{"formula": "Si3Se2 glass", "xc": "ML-r²SCAN+rVV10", "remark": "a learned potential made the glass", "gravimetric density [g/cm³]": 3.16}
{"formula": "Ge9.4Ga8.7Nb8Si7.4O66.6 glass", "xc": "ML-r²SCAN+rVV10", "remark": "a learned potential made the glass", "gravimetric density [g/cm³]": 3.73}
{"formula": "germanium-arsenic glass (63 at.% Ge and 37 at.% As)", "xc": "ML-r²SCAN+rVV10", "remark": "a learned potential made the glass", "gravimetric density [g/cm³]": 5.17}
{"formula": "Ge16.8Al10.7P4.3Mg3.9O64.3 glass", "xc": "ML-r²SCAN+rVV10", "remark": "a learned potential made the glass", "gravimetric density [g/cm³]": 3.53}
{"formula": "(Hf0.7Ti0.23Zr0.07)O2 glass", "xc": "ML-r²SCAN+rVV10", "remark": "a learned potential made the glass", "gravimetric density [g/cm³]": 8.06}
{"formula": "Al21.2Si12.3Ca5O61.5 glass", "xc": "ML-r²SCAN+rVV10", "remark": "a learned potential made the glass", "gravimetric density [g/cm³]": 2.78}
{"formula": "glassy iron-phosphorus (93 at.% Fe and 7 at.% P)", "xc": "ML-r²SCAN", "remark": "a learned potential made the glass", "gravimetric density [g/cm³]": 7.44}
{"formula": "La30.4Si10.7O43N15.9 glass", "xc": "ML-r²SCAN+rVV10", "remark": "a learned potential made the glass", "gravimetric density [g/cm³]": 5.67}
{"formula": "Na24.7Si14.6Ge6.4O54.3 glass", "xc": "ML-r²SCAN+rVV10", "remark": "a learned potential made the glass", "gravimetric density [g/cm³]": 2.83}
{"formula": "amorphous Ge30S70", "xc": "ML-r²SCAN+rVV10", "remark": "a learned potential made the glass", "gravimetric density [g/cm³]": 2.57}
{"formula": "amorphous Zn87Ti13 oxide", "xc": "ML-r²SCAN+rVV10", "remark": "a learned potential made the glass", "gravimetric density [g/cm³]": 5.33}
{"formula": "amorphous Te75Fe16Al9 oxide", "xc": "ML-r²SCAN+rVV10", "remark": "a learned potential made the glass", "gravimetric density [g/cm³]": 5.29}